Machine-learning estimates, not calculations

germanium, substitutional Ga on the Ge site and the Ni interstitial on neighbouring sites; surrogate HSE06 (remark: shallow levels aren't counted); ε(0/-1) referenced to the valence band edge 0.28 eV
rhombohedral perovskite LaAlO3, H_i defect as a nearest neighbour of Ga substituting for O; ML-HSE06; defect-pair binding energy for Ga_O(-1) + H_i(+1) → Ga_O–H_i(0) 1.02 eV
bixbyite In2O3 [Ia-3], interstitial Cu atom with the Hf-on-In substitution as its nearest neighbour; ML-predicted HSE06; binding energy (positive if they attract) (between neutral defects) -0.25 eV
hexagonal La2O3, Nb on La's site next to Sc on La's site; estimated HSE06 (remark: shallow levels aren't counted); transition level above valence band (+2/+1) 3.75 eV